The numbers that follow are not calculations or measurements: all are machine-learned estimates of what the specified method would give. Some random noise has been added.

For Sc₂O₃(110) (bixbyite structure) coated with Ta(110), with 4.4 B atoms per square nanometre at the boundary (remark: not checked against measurements), the relaxed work of separation (impurity left on the energetically preferred surface) at the estimated r2SCAN level of theory is about 1.5 J/m^2.
Question: For interstitial sulfur neighboring a substitutional manganese dopant in diamond-cubic Ge, what is the binding energy of the complex (neutral pair from neutral constituents, positive if bound) in estimated HSE06? Answer: 1.3 eV.
Based on estimated HSE06, the pairwise binding energy for a pair of adjacent defects in single-layer MoTe₂ comprising Cd substituting for Te and a vacancy on the Mo sublattice (remark: all defects neutral) is estimated at 2.07 eV.
Checked the estimated HSE06 pairwise binding energy for single-layer MoTe₂ in which an empty Mo lattice site has captured one O atom adsorbed on the sheet (remark: all defects neutral) and got 1.5 eV.
In the case of the Au(Si)–Pd(i) center in zinc-blende Si0.5Ge0.5 (F-43m, an ordered alloy), the E_b for neutral pair from neutral constituents (> 0 is attractive) from estimated HSE06 is 1.0 eV.
The estimated HSE06 result for the pairing energy for neutral defects (isolated defects minus complex) of the complex formed by a Mn-for-N substitution and a Ti-for-N substitution in disilicon dinitride oxide (Si2N2O) (No. 36) is 0.4 eV.
Question: For the F interstitial in the interfacial region of IrGa/Si(111) (remark: an idealized interface), what is the interface segregation energy (referenced to the dopant inside the semiconductor, negative if the best interface site attracts it) in estimated r2SCAN? Answer: -1.78 eV.
Within estimated r²SCAN+rVV10, the interfacial work of separation for Pt(111) on PtCoO₂(01-12) (delafossite structure) with a sheet density of 1.1e15 F atoms per cm² where the two meet (remark: this method has passed no lab check, and failed one on pairs that react) comes to 2.2 J/m^2.
Estimated r2SCAN puts the segregation energy (final minus initial energy as the dopant leaves the semiconductor interior for the best interface site) for interstitial Na at the SiGe₃(001) face beneath a layer of ZrO₁.₇₁N₀.₁₉ (remark: an idealized interface; a learned potential made the glass) at -3.4 eV.
For the relaxed work of separation (cost per unit area of detaching the film, with the impurity on the more favourable face) of N-terminated Ta₂N(-12-11) (ε-Fe2N structure) covered first with 2.9 C atoms per square nanometre and then with NiAl(110) (remark: not checked against measurements), estimated r2SCAN yields 2.6 J/m^2.
For vanadium on Ge's site next to interstitial W in zinc-blende SiGe (F-43m, an ordered alloy), the pairing energy for neutral defects (energy released on pairing) expected from estimated HSE06 is about 1.8 eV.
Modelling Cl at an interstitial site trapped by a vacancy decorated with two Al on adjacent substitutional sites in germanium (Ge) with estimated HSE06, one finds that the sequential binding energy (energy with which the preformed neutral cluster holds one further neutral interstitial) is about 3.7 eV.
The E_bind (neutral defects, positive if bound) that estimated HSE06 assigns to the complex formed by a Cu interstitial defect and a Bi-on-F substitution (Cuᵢ–Bi(F)) in fluorite CaF₂ is 4.3 eV.
This section concerns In (body-centred tetragonal) on Si(110) with substitutional As on the Si site at the interface (remark: an idealized interface), whose bulk-to-interface segregation energy in estimated r2SCAN is -0.94 eV.
Entry for Te substituting for Si at the interface of LaSe (relaxed from COD 1539378) on SiGe(100) (remark: an idealized interface): estimated r2SCAN dopant segregation energy (best interface site relative to the semiconductor interior, negative if the interface is preferred) = -1.5 eV.
For TiN(001) on TaN(10-11) (ε-TaN structure) with 3.6e14 atoms/cm² of F between them (remark: this method has passed no lab check, and failed one on pairs that react), estimated r²SCAN+rVV10 gives the interfacial work of separation as 1.1 J/m^2.
For an interstitial Cr atom at an interface site in the NbAl₃/Si(111) stack (remark: an idealized interface), estimated r2SCAN gives the bulk-to-interface segregation energy as -2.15 eV.
